Machine-learning estimates (not simulated directly):

We ran ML-r2SCAN+U+rVV10 shifted to the HSE06 gap on C7H14NiO12 (space group P-1, No. 2) and found that its direct-transition absorption onset at α = 10 × 10⁴ cm⁻¹ is 4.70 eV.
When Ba3HgSe8SiZn2 (space group Cc, No. 9) is calculated with ML-HSE06, the optical anisotropy Δn is 0.101.
We ran ML-r2SCAN on Ni2PtMn3 (space group P4/mmm) and found that its unscreened Drude plasma energy is 4.83 eV.
When Bi8GaSc24Se3 (space group P3, No. 143) is calculated with ML-r2SCAN, the volume-specific absorption cross-section σ_abs/V of a small sphere in H₂O (700–1350 nm) is 6.51 μm²/μm³.
When Cs2FHO (space group P21/m, No. 11) is calculated with ML-r2SCAN shifted to the HSE06 gap, the direct-transition absorption onset at α = 1 × 10⁴ cm⁻¹ is 5.83 eV.
When Ga7Ni10TiW4 (space group Pmm2, No. 25) is calculated with ML-r2SCAN, the imaginary permittivity ε″ at 633 nm is 22.7.
We ran ML-HSE06 on Au3Br13K3O40Y3 (space group P1, No. 1) and found that its estimated Eg^dir is 3.58 eV.
We ran ML-r2SCAN on CeCoGe (space group P4/nmm, No. 129) and found that its elastic constant C11 is 133 GPa.
We ran ML-r2SCAN and PBEsol+U on PtHfTeSe6 (space group P3m1) and found that its frequency ω of the strongest infrared-active mode is 124 cm⁻¹.
When AuCu4Hf3Th2 (space group P4/mbm, No. 127) is calculated with ML-r2SCAN, the real permittivity ε′ at 633 nm is -5.5.
When Zn2ZrSn (space group Fm-3m) is calculated with ML-r2SCAN, the solar absorptance at zero transmittance is 42.9 %.
When CrCu4Hf2Ni4 (space group Immm, No. 71) is calculated with ML-r2SCAN, the volume-specific absorption cross-section σ_abs/V of a small sphere in H₂O (700–1350 nm) is 3.95 μm²/μm³.
When Cr on Ge's site in GeS2 (space group I41/acd) (in the growth that favours it most) is calculated with ML-r2SCAN+rVV10 with HSE06 band edges (remark: further charges may be stable), the defect formation energy ΔHD,q (q = +2, EF = EV) is 1.09 eV.
We ran ML-r2SCAN on InW9Zn2 (space group P4/mmm, No. 123) and found that its ε2 at 1.5 eV excluding the intraband (Drude) term is 33.3.
We ran ML-r2SCAN on Sc2Si (space group P4/nmm, No. 129) and found that its D(EF) is 0.573 per eV per atom.
When Ga2Sn2O5 (space group P21/c) is calculated with ML-r2SCAN, the vibrational free energy at 600 K is -74 meV per atom.